Surrogate-model predictions

Crystal  Method  Remark  W_sep [J m-2]
LaS (100) [Fm-3m]/Ca3SnO (100) [Pm-3m]  estimated r²SCAN+rVV10  this method failed a lab check: work of separation  0.82
PtTe (0001) [R-3m]/Mg3Sb2 (10-11) [P-3m1]  estimated r²SCAN+rVV10  this method failed a lab check: work of separation  0.5
Ir2Si (001) [Pnma]/TaP (001) [I41md]  estimated r²SCAN+rVV10  -  5.03
HgIn (01-12) [R-3m]/RuO2 (100) [P42/mnm]  estimated r²SCAN+rVV10  -  1.41
ScSi (010) [Cmcm]/MgSiAs2 (110) [I-42d]  estimated r²SCAN+rVV10  this method failed a lab check: work of separation  1.52
Pd (100) [Fm-3m]/BeO (0001)A [P63mc]  estimated r²SCAN+rVV10  this method failed a lab check: work of separation  1.57
W2B (001) [I4/mcm]/PrN (100) [Fm-3m]  estimated r²SCAN+rVV10  this method failed a lab check: work of separation  3.06
Co (10-10) [P63/mmc]/YGe3 (010) [Cmcm]  estimated r²SCAN+rVV10  -  3.57
YPt2 (110) [Fd-3m]/YScO3 (100) [Pnma]  estimated r²SCAN+rVV10  this method failed a lab check: work of separation  1.85
Y2C (0001) [R-3m]/CdZnTe2 (001) [P-4m2] [zincblende (100)]  estimated r²SCAN+rVV10  this method failed a lab check: work of separation  1.91
Cu2ZnSnS4 (001) [I-4]/KTaO3 (100) [Pm-3m]  estimated r²SCAN+rVV10  -  1.05
Fm-3m ThO2(110) on Pnma SrSnO3(001)  estimated r²SCAN+rVV10  -  1.54
ZrN (100) [Fm-3m]/CdS (100) [F-43m]  estimated r²SCAN+rVV10  this method failed a lab check: work of separation  1.03
interface between Li (110) and TaN (10−11) (ε-TaN type)  estimated r²SCAN+rVV10  this method has passed no lab check, and failed one on pairs that react  2.32
F-43m BAs(110) on Pnma LaInO3(001)  estimated r²SCAN+rVV10  -  2.09
Ni2Si (100) [Pnma]/CdS (11-20) [P63mc]  estimated r²SCAN+rVV10  this method failed a lab check: work of separation  1.67
RhTe (10-10) [P63/mmc]/LaTaO4 (001) [P21/c]  estimated r²SCAN+rVV10  this method failed a lab check: work of separation  0.42
CaS (100) [Fm-3m]/BiOI (001) [P4/nmm]  estimated r²SCAN+rVV10  -  0.35
P6/mmm NbB2(10-11) on C2/m BiSe2(10-1)  estimated r²SCAN+rVV10  this method failed a lab check: work of separation  1.46
Ta2B (001) [I4/mcm]/NdB3O6 (10-1) [C2/c]  estimated r²SCAN+rVV10  this method failed a lab check: work of separation  1.81
Li (100) [Im-3m]/BP (100) [F-43m]  estimated r²SCAN+rVV10  this method failed a lab check: work of separation  2.78
BeTe (110) [F-43m]/LaLuO3 (100) [Pnma]  estimated r²SCAN+rVV10  -  1.79
interface between Pt (001) and TiSi2 (010) (C49 type)  estimated r²SCAN+rVV10  this method has passed no lab check, and failed one on pairs that react  5.07
BaPd (010) [Cmcm]/MgSe2 (100) [Pa-3]  estimated r²SCAN+rVV10  this method failed a lab check: work of separation  2.77
TiRu (100) [Pm-3m]/PbCl2 (100) [Pnma]  estimated r²SCAN+rVV10  this method failed a lab check: work of separation  1.78
RuTe2 (111) [Pa-3]/SmSI (0001) [R-3m]  estimated r²SCAN+rVV10  -  0.22
SrZn2P2 (0001) [P-3m1]/BeSe (110) [F-43m]  estimated r²SCAN+rVV10  -  0.47
P63/mmc InSe(0001) on R-3m Ba3P2O8(0001)  estimated r²SCAN+rVV10  -  0.23
YbHg (100) [Pm-3m]/V3Si (100) [Pm-3n]  estimated r²SCAN+rVV10  -  2.4
Cmcm YSi(010) on Fm-3m NiSi2(111)  estimated r²SCAN+rVV10  -  2.06
YCu5 (11-21) [P6/mmm]/FeNi (100) [P4/mmm]  estimated r²SCAN+rVV10  -  3.67
TaSi2 (10-11) [P6422]/V3Si (100) [Pm-3n]  estimated r²SCAN+rVV10  -  3.99